Properties predicted by machine learning for possibly hypothetical materials.

Calculations on BH₁₈C₂₁N₂O₃F₈ (P1̄) with ML-r²SCAN+rVV10 and HSE06 yield a high-frequency relative permittivity of 2.71.

Calculations on Hf2SeS5 (Pm) with ML-DFT-HSE06 yield a high-frequency relative permittivity of 6.80.

Calculations on Fe3Al7O14 (Cc) with ML-r²SCAN+U and HSE06 yield a high-frequency relative permittivity of 3.48.

With ML-DFT-HSE06, we obtain for BaZrV2O8 (C2/m) a high-frequency relative permittivity of 3.38.

Calculations on CsNaTe2Se2O9 (C2/c) with ML-DFT-r2SCAN yield a high-frequency relative permittivity of 3.31.

With ML-DFT-HSE06, we obtain for K₂Co(CO₃)₂·4H₂O (P2₁/c) a high-frequency relative permittivity of 2.31.

With ML-DFT-r2SCAN, we obtain for CaBe₃Te₄ (I4̄2m) a high-frequency dielectric constant ε∞ (r2SCAN) of 6.50.

Calculations on Mn₃NbS₄ (P4̄3m) with ML-DFT-r2SCAN yield a high-frequency dielectric constant ε∞ (r2SCAN) of 6.45.